Machine-learning estimates, not calculations

Crystal & Method & Remark & Work of separation [J/m²] \\
\hline
rhombohedral As(0001)/tetragonal CaMoO4(112) stack & surrogate r2SCAN+rVV10 & this method failed a lab check: work of separation & 0.37 \\
tetragonal WSi2(001)/bcc Nb(111) stack & surrogate r2SCAN+rVV10 & - & 4.76 \\
CoAl(110) bonded to AlPO4(10−12) & surrogate r2SCAN+rVV10 & this method failed a lab check: a work of adhesion's change between two substrates & 0.78 \\
rhombohedral Bi(0001)/hexagonal TiB2(0001) stack & surrogate r2SCAN+rVV10 & - & 2.2 \\
rhombohedral B13C2(01-12)/monoclinic HfZrO4(102) [ferroelectric hafnia (210)] stack & surrogate r2SCAN+rVV10 & this method failed a lab check: work of separation & 2.55 \\
tetragonal CoPt(100)/AlB2-type ThNi2(10-10) stack & surrogate r2SCAN+rVV10 & - & 4.69 \\
hexagonal Cd(0001)/tetragonal Ta2Ni(211) stack & surrogate r2SCAN+rVV10 & - & 2.57 \\
perovskite GdScO3(001)/perovskite GdGaO3(001) stack & surrogate r2SCAN+rVV10 & - & 2.55 \\
hexagonal Zr3Al3C5(0001)/cubic CdF2(111) stack & surrogate r2SCAN+rVV10 & this method failed a lab check: work of separation & 2.79 \\
hexagonal Co(10-10)/bcc Na(100) stack & surrogate r2SCAN+rVV10 & - & 1.51 \\
trigonal La2O2Se(01-11)/scheelite-type SrZnF4(101) stack & surrogate r2SCAN+rVV10 & - & 1.15 \\
tetragonal Zr3GeO8(001)/cubic MgTe2(100) stack & surrogate r2SCAN+rVV10 & - & 0.77 \\
tetragonal YSi2(103)/tetragonal MoO2(101) stack & surrogate r2SCAN+rVV10 & - & 1.83 \\
Sr(111) on Ta-ended TaN(0001) (ε-TaN structure) & surrogate r2SCAN+rVV10 & this method has passed no lab check, and failed one on pairs that react & 2.7 \\
tetragonal YSi2(101)/fcc Cu(111) stack & surrogate r2SCAN+rVV10 & - & 2.41 \\
tetragonal BaSrTi2O6(110) [perovskite (100)]/perovskite CaSnO3(010) stack & surrogate r2SCAN+rVV10 & - & 2.96 \\
orthorhombic SrRuO3(100)/cubic ScAl3(110) stack & surrogate r2SCAN+rVV10 & - & 3.28 \\
cubic LaRh2(111)/tetragonal Ba4As2O(101) stack & surrogate r2SCAN+rVV10 & this method failed a lab check: work of separation & 1.5 \\
hexagonal YCu5(11-21)/orthorhombic BaAg2(011) stack & surrogate r2SCAN+rVV10 & - & 1.75 \\
orthorhombic Cs2S3(010)/TiO2(112) (I41/amd) stack & surrogate r2SCAN+rVV10 & - & 0.37 \\
orthorhombic Ca3GeO(121)/CsCl-type TlCl(110) stack & surrogate r2SCAN+rVV10 & - & 1.02 \\
orthorhombic FeP2(101)/orthorhombic AgCuS(110) stack & surrogate r2SCAN+rVV10 & - & 1.32 \\
Fm-3m Ag(100) on P6222 TaGe2(10-10) & surrogate r2SCAN+rVV10 & - & 2.01 \\
perovskite Ti3AlC(100)/body-centered tetragonal In(110) stack & surrogate r2SCAN+rVV10 & - & 2.09 \\
orthorhombic LiC(101)/chalcopyrite CaGeN2(110) stack & surrogate r2SCAN+rVV10 & - & 0.74 \\
Pt(001) bonded to N-terminated ε-TaN-type TaN(11−21) & surrogate r2SCAN+rVV10 & this method has passed no lab check, and failed one on pairs that react & 3.55 \\
Fm-3m Ca(100) on Pm-3m ZrRh3(100) & surrogate r2SCAN+rVV10 & - & 2.98 \\
orthorhombic PtSi(100)/hexagonal InN(11-20) stack & surrogate r2SCAN+rVV10 & this method failed a lab check: work of separation & 2.7 \\
β-ThCl4(100)/hexagonal CdSe(0001)A stack & surrogate r2SCAN+rVV10 & - & 0.45 \\
fcc Ac(111)/4H-CdBr2(0001) stack & surrogate r2SCAN+rVV10 & this method failed a lab check: work of separation & 0.74 \\
bcc W(111)/TiSi2(111) (Fddd) stack & surrogate r2SCAN+rVV10 & - & 4.57 \\
rhombohedral KLaTe2(0001)/orthorhombic Cs2Se3(110) stack & surrogate r2SCAN+rVV10 & - & 0.4 \\